Surrogate-model predictions

P6/mmm FeSn(20-21) deposited on P4/mmm MnPt(101) was studied in ML-predicted r²SCAN+rVV10, where its ideal work of separation equals 2.72 J/m^2.
I4/mmm WSi<sub>2</sub>(110) deposited on P6<sub>3</sub>/mmc Mg(0001) was studied in ML-predicted r²SCAN+rVV10, where its ideal work of separation equals 2.28 J/m^2.
In(101) on NaF(110) (rock salt structure) was studied in ML-predicted r²SCAN+rVV10 (remark: this method failed a lab check: a work of adhesion's change between two substrates), where its ideal work of separation equals 0.44 J/m^2.
Within ML-predicted r²SCAN+rVV10, Pm-3m NbRh<sub>3</sub>(110) deposited on P6<sub>3</sub>mc Ru<sub>7</sub>B<sub>3</sub>(11-20) is found to have an ideal work of separation of 5.08 J/m^2.
Within ML-predicted r²SCAN+rVV10, I4/mcm Ta2Ni(211) on C2/m Pt3Si(11-1) is found to have an ideal work of separation of 4.85 J/m^2.
Pnma FeB(210) deposited on R-3 Pd<sub>20</sub>Te<sub>7</sub>(01-12) was studied in ML-predicted r²SCAN+rVV10, where its ideal work of separation equals 2.38 J/m^2.
Within ML-predicted r²SCAN+rVV10, Fm-3m Co<sub>2</sub>FeGa(100) deposited on P-3m1 Ti<sub>2</sub>O(01-11) is found to have an ideal work of separation of 3.78 J/m^2.
P6<sub>3</sub>/mmc Be(0001) deposited on Pm-3m ScAl<sub>3</sub>(110) was studied in ML-predicted r²SCAN+rVV10, where its ideal work of separation equals 2.41 J/m^2.
I-4 Ni<sub>3</sub>P(110) deposited on Fd-3m YNi<sub>2</sub>(110) was studied in ML-predicted r²SCAN+rVV10, where its ideal work of separation equals 3.5 J/m^2.
Within ML-predicted r²SCAN+rVV10, Pm-3n Nb<sub>3</sub>Ge(100) deposited on Cmcm InPO<sub>4</sub>(011) (remark: this method failed a lab check: work of separation) is found to have an ideal work of separation of 2.67 J/m^2.
Within ML-predicted r²SCAN+rVV10, Pm-3m FeCo(110) deposited on P-3m1 Nd<sub>2</sub>O<sub>2</sub>Se(0001) (remark: this method failed a lab check: work of separation) is found to have an ideal work of separation of 1.46 J/m^2.
Immm V<sub>3</sub>B<sub>4</sub>(001) deposited on I4<sub>1</sub>md NbAs(103) was studied in ML-predicted r²SCAN+rVV10, where its ideal work of separation equals 3.56 J/m^2.
I4<sub>1</sub>md TaP(101) deposited on P-3m1 SnSe<sub>2</sub>(0001) was studied in ML-predicted r²SCAN+rVV10 (remark: this method failed a lab check: work of separation), where its ideal work of separation equals 1.86 J/m^2.
Within ML-predicted r²SCAN+rVV10, P-6m2 LiPd(0001) deposited on I4<sub>1</sub>/a ZrGeO<sub>4</sub>(103) (remark: this method failed a lab check: work of separation) is found to have an ideal work of separation of 3.45 J/m^2.
Within ML-predicted r²SCAN+rVV10, P4/mmm CuAu(101) deposited on P4/mmm MnIr(110) is found to have an ideal work of separation of 3.34 J/m^2.
Within ML-predicted r²SCAN+rVV10, P6<sub>3</sub>/mmc NiSb(10-11) deposited on P2<sub>1</sub>/c NdS<sub>2</sub>(100) (remark: this method failed a lab check: work of separation) is found to have an ideal work of separation of 1.4 J/m^2.
Within ML-predicted r²SCAN+rVV10, Cmcm ZrSi2(010) on Cmcm NiB(110) is found to have an ideal work of separation of 3.57 J/m^2.
Within ML-predicted r²SCAN+rVV10, Pa-3 CuS<sub>2</sub>(100) deposited on P6<sub>3</sub>/mmc NbSe<sub>2</sub>(0001) is found to have an ideal work of separation of 0.32 J/m^2.
P-3m1 ThCu2P2(0001) on P213 OsSi(100) was studied in ML-predicted r²SCAN+rVV10, where its ideal work of separation equals 2.49 J/m^2.
Within ML-predicted r²SCAN+rVV10, P4/mcc TaTe4(100) on Pnma BiF3(010) (remark: this method failed a lab check: work of separation) is found to have an ideal work of separation of 0.26 J/m^2.
Within ML-predicted r²SCAN+rVV10, P6<sub>3</sub>/m Sr<sub>3</sub>GaN<sub>3</sub>(0001) deposited on P-3m1 AgScSe<sub>2</sub>(0001) is found to have an ideal work of separation of 1.44 J/m^2.
Within ML-predicted r²SCAN+rVV10, P6<sub>3</sub>/mmc Cr<sub>2</sub>AlC(0001) deposited on P6<sub>3</sub>/mmc K<sub>3</sub>P(10-10) (remark: this method failed a lab check: work of separation) is found to have an ideal work of separation of 0.79 J/m^2.
P63/mmc Ru(0001) on Pmn21 AgCd2GaS4(100) was studied in ML-predicted r²SCAN+rVV10 (remark: this method failed a lab check: work of separation), where its ideal work of separation equals 2.07 J/m^2.
Within ML-predicted r²SCAN+rVV10, Be(0001)/LiYF<sub>4</sub>(112) (remark: this method failed a lab check: a work of adhesion's change between two substrates) is found to have an ideal work of separation of 0.61 J/m^2.